## orthorhombic As2 K2 Sn1 [Ibam, orthorhombic], Si-on-Sn substitution (Si(Sn))
ML-DD-RSH-CAM results
remark: further charges may be stable
donor level (+/0) above Ev: 0.27 eV

## ZrSiO4 [I41/a], B on Si's site
ML-HSE results
remark: further charges may be stable
donor level (+/0) above Ev: 0.88 eV

## C10H8N6Se2Zn [Cmce], S on N's site
ML-r2SCAN+rVV10 with HSE06 band edges results
remark: further charges may be stable
donor level (+/0) above Ev: 1.59 eV

## monoclinic In2 Te6 Zn3 [C2, monoclinic], Al-on-Zn substitution (Al(Zn))
ML-HSE results
remark: further charges may be stable
donor level (+/0) above Ev: 1.65 eV